Compound, Symmetry, Case, Theory, Nitrogen adsorption energy calculated with the RPBE functional [eV]
SrCuN, P4/mmm, (001) surface, ML-RPBE, 1.08